Approximate values from a learned model for materials that may not exist

## Ba3MgTa2O9 in P-3m1, F on O's site
ML-r2SCAN with HSE06 band edges results
remark: further charges may be stable
transition level above valence band (+1/0): 4.5 eV